# A fitted model's guesses for known or invented materials

| Compound | Symmetry | Theory | Average volume per atom [Å3/atom] |
|---|---|---|---|
| Ag₅Bi₄Se₄S₅ | #139 | ML-r2SCAN+rVV10 | 22.9 |
| Ta₉Nb₃Si₃Ni | #186 | ML-r²SCAN | 16.6 |